Machine-learning estimates, not calculations

Within ML-estimated r²SCAN+rVV10, the PdCu3(110)/hexagonal C(0001) interface is found to have a separation work of 0.68 J/m^2.
Within ML-estimated r²SCAN+rVV10, Ti(0001)/NaTaO3(120) (remark: this method failed a lab check: a work of adhesion's change between two substrates) is found to have an ideal work of separation (W_sep) of 2.27 J/m^2.